Machine-learning estimates, not calculations

Within surrogate r2SCAN+rVV10, the Fm3̄m tantalum carbide (100)/P4₂/mnm manganese(II) fluoride (100) interface (remark: this method failed a lab check: work of separation) is found to have a work per unit area to separate the interface into two free surfaces of 1.2 J/m2.

the P3̄m1 discandium carbide (011̄1)/P4₂/mnm iridium oxide (110) interface was studied in surrogate r2SCAN+rVV10, where its work per unit area to separate the interface into two free surfaces equals 6.43 J/m2.

Within surrogate r2SCAN+rVV10, the P6₃/mmc scandium monotelluride (101̄1)/Fm3̄m gold(100) interface is found to have a work per unit area to separate the interface into two free surfaces of 2.61 J/m2.

Fm-3m Co(100) on R-3m NaErS2(10-14) was studied in surrogate r2SCAN+rVV10 (remark: this method failed a lab check: work of separation), where its work per unit area to separate the interface into two free surfaces equals 1.51 J/m2.

the Cmcm Pd₃S(110)/P4/mmm FeNi(001) interface was studied in surrogate r2SCAN+rVV10, where its work per unit area to separate the interface into two free surfaces equals 3.75 J/m2.

Within surrogate r2SCAN+rVV10, the P4/nmm BaZrN₂(001)/P4₂/mnm titanium dioxide (100) interface is found to have a work per unit area to separate the interface into two free surfaces of 0.74 J/m2.

Within surrogate r2SCAN+rVV10, the P4₂/mnm tin dioxide (110)/Fm3̄m calcium fluoride (110) interface is found to have a work per unit area to separate the interface into two free surfaces of 1.12 J/m2.

Within surrogate r2SCAN+rVV10, Pm-3m MgAg(100) on Im-3m Ir3Ge7(100) is found to have a work per unit area to separate the interface into two free surfaces of 1.9 J/m2.

Within surrogate r2SCAN+rVV10, the Fm3̄m iridium(100)/Fd3̄m LaNi₂(100) interface is found to have a work per unit area to separate the interface into two free surfaces of 4.5 J/m2.

Within surrogate r2SCAN+rVV10, the I4/mmm NbGa₃(001)/Fd3̄m NdPt₂(110) interface is found to have a work per unit area to separate the interface into two free surfaces of 3.13 J/m2.

I-42d ZnGeAs2(100) on I-42d ZnSnP2(100) was studied in surrogate r2SCAN+rVV10, where its work per unit area to separate the interface into two free surfaces equals 1.16 J/m2.

Within surrogate r2SCAN+rVV10, the Pnma palladium monogermanide (101)/Im3̄m tantalum(110) interface is found to have a work per unit area to separate the interface into two free surfaces of 4.01 J/m2.

Pm-3m CuAu3(110) on F-43m Li2AgSb(110) was studied in surrogate r2SCAN+rVV10 (remark: this method failed a lab check: work of separation), where its work per unit area to separate the interface into two free surfaces equals 1.78 J/m2.

the I4/mcm Hf₂Ge(211)/Pnnm Zr₂Se(010) interface was studied in surrogate r2SCAN+rVV10, where its work per unit area to separate the interface into two free surfaces equals 3.06 J/m2.

Within surrogate r2SCAN+rVV10, the AgMg(110)–platinum silicide (011) interface (remark: this method has passed no lab check, and failed one on pairs that react) is found to have a reversible work per unit area to separate the interface into two free surfaces of 2.24 J/m2.

the P6₃/mmc AuSn(101̄1)/Pbcn rhodium(III) sulfide (100) interface was studied in surrogate r2SCAN+rVV10 (remark: this method failed a lab check: work of separation), where its work per unit area to separate the interface into two free surfaces equals 1.43 J/m2.